La₂O₃(0001) (P3̄m1) on top of BiOI(001) (P4/nmm) by ML-r2SCAN+rVV10 with HSE06 band edges → valence band offset Ev(La₂O₃) − Ev(BiOI) 0.69 eV